Surrogate-model predictions

{"formula": "Ag(111) [Fm-3m] on CuInS2(101) [I-42d]", "xc": "ML-estimated r2SCAN+rVV10", "remark": "this method failed a lab check: work of separation", "work of separation [J/m²]": 1.14}